| Crystal | Symmetry | Functional | Estimated bandgap [eV] |
|---|---|---|---|
| Cd4Sn3 | R-3m | ML-r2SCAN | 0.0 |
| Th3Si8Ni3B4 | Pbam | ML-r2SCAN | 0.0 |